Estimated by a model fitted to DFT

With ML-predicted r²SCAN+rVV10, we obtain for antiperovskite Na$_3$OCl(110) with a zinc-blende zinc telluride (110) overlayer an ideal work of separation of 0.99 J m-2.

Calculations on β-Mg$_2$Si(111) with a L12 VRh$_3$(111) overlayer with ML-predicted r²SCAN+rVV10 (remark: this method failed a lab check: work of separation) yield an ideal work of separation of 2.62 J m-2.

With ML-predicted r²SCAN+rVV10, we obtain for cubic cobalt disilicide (111) with a fcc cobalt(111) overlayer an ideal work of separation of 4.1 J m-2.

Calculations on rhombohedral bismuth(01$\bar{1}$2) with a cubic ScPd$_3$(111) overlayer with ML-predicted r²SCAN+rVV10 yield an ideal work of separation of 1.99 J m-2.

With ML-predicted r²SCAN+rVV10, we obtain for hexagonal calcium monophosphide (10$\bar{1}$0) with a zinc-blende beryllium telluride (110) overlayer an ideal work of separation of 0.9 J m-2.

Calculations on orthorhombic SrSn(010) with a cubic Pd$_{13}$Te$_3$(111) overlayer with ML-predicted r²SCAN+rVV10 yield an ideal work of separation of 2.15 J m-2.

With ML-predicted r²SCAN+rVV10, we obtain for CsCl-type thallium chloride (110) with a cubic SrPd$_2$(100) overlayer (remark: this method failed a lab check: work of separation) an ideal work of separation of 1.25 J m-2.

With ML-predicted r²SCAN+rVV10, we obtain for cubic YZn(111) with a cubic trimolybdenum silicide (111) overlayer an ideal work of separation of 3.21 J m-2.

Calculations on trigonal lanthanum oxysulfide (0001) with a D03 triiron aluminide (111) overlayer with ML-predicted r²SCAN+rVV10 (remark: this method failed a lab check: work of separation) yield an ideal work of separation of 2.4 J m-2.

Calculations on cubic cadmium sulfide (110) with a delafossite cuprous chromite (1$\bar{1}$02) overlayer with ML-predicted r²SCAN+rVV10 yield an ideal work of separation of 0.69 J m-2.

Calculations on Cmc21 Ag2GeS3(110) on Fm-3m NaBr(100) with ML-predicted r²SCAN+rVV10 yield an ideal work of separation of 0.21 J m-2.

With ML-predicted r²SCAN+rVV10, we obtain for tetragonal thulium oxyiodide (001) with a trigonal MgO$_2$H$_2$(0001) overlayer an ideal work of separation of 0.19 J m-2.

Calculations on tetragonal Nb$_5$Se$_4$(110) with a tetragonal MnPd(110) overlayer with ML-predicted r²SCAN+rVV10 yield an ideal work of separation of 1.8 J m-2.

With ML-predicted r²SCAN+rVV10, we obtain for antifluorite lithium oxide (111) with a cubic gallium nitride (111)B overlayer an ideal work of separation of 1.9 J m-2.

Calculations on rock-salt potassium hydride (100) with a bcc niobium(100) overlayer with ML-predicted r²SCAN+rVV10 (remark: this method failed a lab check: work of separation) yield an ideal work of separation of 0.83 J m-2.

Calculations on tetragonal Ta$_2$Ni(211) with an α-Al(100) overlayer with ML-predicted r²SCAN+rVV10 yield an ideal work of separation of 4.32 J m-2.

Calculations on R-3m Sb(0001) on P63/mmc CuS(0001) with ML-predicted r²SCAN+rVV10 yield an ideal work of separation of 0.73 J m-2.

Calculations on L21 Co$_2$MnAl(111) with a rhombohedral Ti$_5$Al$_2$C$_3$(0001) overlayer with ML-predicted r²SCAN+rVV10 yield an ideal work of separation of 4.85 J m-2.

With ML-predicted r²SCAN+rVV10, we obtain for hexagonal magnesium diboride (10$\bar{1}$1) with a CsCl-type HoHg(111) overlayer an ideal work of separation of 2.27 J m-2.

With ML-predicted r²SCAN+rVV10, we obtain for half-Heusler lithium zinc phosphide (110) with a C40 niobium digermanide (10$\bar{1}$0) overlayer (remark: this method failed a lab check: work of separation) an ideal work of separation of 1.48 J m-2.

Calculations on tetragonal Hf$_3$Ge$_2$(110) with a hexagonal tungsten carbide (10$\bar{1}$1) overlayer with ML-predicted r²SCAN+rVV10 yield an ideal work of separation of 4.11 J m-2.

With ML-predicted r²SCAN+rVV10, we obtain for tetragonal zirconium silicon selenide (001) with a tetragonal yttrium disilicide (001) overlayer an ideal work of separation of 0.4 J m-2.

With ML-predicted r²SCAN+rVV10, we obtain for A15 Nb$_3$Au(100) with a NaTl-type LiGa(111) overlayer an ideal work of separation of 2.32 J m-2.

With ML-predicted r²SCAN+rVV10, we obtain for P63/mmc RhTe(10-10) on P4/nmm SrHCl(001) (remark: this method failed a lab check: work of separation) an ideal work of separation of 0.18 J m-2.